Estimated by a model fitted to DFT

## bixbyite Y₂O₃, antimony on the yttrium site adjacent to iron in an interstitial position
surrogate DFT-HSE06 results
binding energy (positive if they attract) (Sb_Y(0) + Fe_i(0) → Sb_Y–Fe_i(0)): 0.67 eV

## wurtzite AlN (P63mc), Ba on Al's site next to N on Al's site
ML-estimated DFT-HSE06 results
binding energy (positive if they attract) (Ba_Al(0) + N_Al(+2) → Ba_Al–N_Al(+2)): 1.9 eV

## α-Al2O3 (R-3c), Be on Al's site next to Mg on Al's site
ML-predicted DFT-HSE06 results
binding energy (positive if they attract) (Be_Al(0) + Mg_Al(-1) → Be_Al–Mg_Al(-1)): 0.22 eV

## fluorite CaF₂, aluminum on the calcium site adjacent to scandium on the calcium site
surrogate DFT-HSE06 results
binding energy (positive if they attract) (Al_Ca(-1) + Sc_Ca(0) → Al_Ca–Sc_Ca(-1)): 0.59 eV

## diamond cubic Si (Fd3̄m), substitutional yttrium dopant adjacent to chromium in an interstitial position
surrogate DFT-HSE06 results
binding energy (positive if they attract) (Y_Si(+1) + Cr_i(+1) → Y_Si–Cr_i(+2)): 0.78 eV

## hexagonal La₂O₃, germanium on the lanthanum site adjacent to titanium on the lanthanum site
surrogate DFT-HSE06 results
binding energy (positive if they attract) (Ge_La(-1) + Ti_La(+1) → Ge_La–Ti_La(0)): 0.47 eV

## ZnS (F-43m), Mo migration by the interstitial mechanism, zinc-blende, charge 0
surrogate DFT-r2SCAN results
migration barrier: 1.07 eV

## 2H-WSe₂ (P6₃/mmc), gallium on the tungsten site adjacent to copper in an interstitial position
ML-predicted DFT-HSE06 results
binding energy (positive if they attract) (Ga_W(-2) + Cu_i(+1) → Ga_W–Cu_i(-1)): 1.01 eV

## MgO (Fm-3m), Ba on Mg's site next to interstitial H
ML-estimated DFT-HSE06 results
remark: shallow levels aren't counted
transition level above valence band (+1/-1): 4.89 eV

## HfZrO4 (Pc), O on Zr's site next to Sb on Hf's site, an ordered alloy
ML-predicted DFT-HSE06 results
remark: shallow levels aren't counted
transition level above valence band (-3/-5): 4.41 eV

## alpha-Ge, substitutional antimony dopant adjacent to nickel in an interstitial position
estimated DFT-HSE06 results
binding energy (positive if they attract) (Sb_Ge(+1) + Ni_i(0) → Sb_Ge–Ni_i(+1)): -0.07 eV

## zinc-blende InP, oxygen on the phosphorus site adjacent to tellurium on the phosphorus site
surrogate DFT-HSE06 results
remark: shallow levels aren't counted
transition level above valence band (+2/+1): 0.85 eV

## wurtzite GaN (P63mc), Ba on Ga's site next to Be on Ga's site
estimated DFT-HSE06 results
binding energy (positive if they attract) (Fermi level at the valence band's top): 1.5 eV

## monoclinic HfO2 (P21/c), Cd on Hf's site next to O on Hf's site
surrogate DFT-HSE06 results
remark: shallow levels aren't counted
transition level above valence band (+2/+1): 0.69 eV

## 4H-SiC, diffusion of the Li_{Si}-V_{Si} complex, q=+1
surrogate DFT-HSE06 results
migration barrier: 4.67 eV

## SnO (P4/nmm), Re migration by the interstitial mechanism, tetragonal, charge +1
surrogate DFT-r2SCAN results
migration barrier: 1.34 eV

## C (Fd3̄m), chlorine in an interstitial position adjacent to fluorine in an interstitial position
surrogate DFT-HSE06 results
binding energy (positive if they attract) (between neutral defects): 5.35 eV

## anatase TiO2 (I41/amd), interstitial Co next to interstitial H
surrogate DFT-HSE06 results
remark: shallow levels aren't counted
transition level above valence band (+3/+2): 2.62 eV

## tetragonal rutile SnO₂, oxygen antisite on the tin site adjacent to chlorine in an interstitial position
estimated DFT-HSE06 results
binding energy (positive if they attract) (O_Sn(+1) + Cl_i(+1) → O_Sn–Cl_i(+2)): 1.06 eV

## alpha-quartz SiO2 (P3221), vacancy of O next to interstitial Cu
surrogate DFT-HSE06 results
binding energy (positive if they attract) (between neutral defects): 1.78 eV

## wurtzite ZnO, chromium interstitial migration, q=+1
ML-predicted DFT-r2SCAN results
migration barrier: 0.67 eV

## ZrO2 (P42/nmc), Ar migration by the interstitial mechanism, tetragonal, charge 0
estimated DFT-HSE06 results
migration barrier: 1.14 eV

## α-quartz GeO₂, magnesium on the germanium site adjacent to zirconium on the germanium site
ML-estimated DFT-HSE06 results
binding energy (positive if they attract) (Fermi level at mid-gap): 0.68 eV

## β-Ga₂O₃ (C2/m), indium on the gallium site adjacent to zinc on the gallium site
surrogate DFT-HSE06 results
remark: shallow levels aren't counted
transition level above valence band (+1/0): 0.65 eV